formula, space group, theory, result
V3O5, P2/c, ML-r2SCAN+U and PBEsol+U, high-frequency dielectric constant ε_∞ 11
ordered MgTe0.75Se0.25, P-43m, ML-r²SCAN, electronic part of the relative permittivity at the r²SCAN level 4.8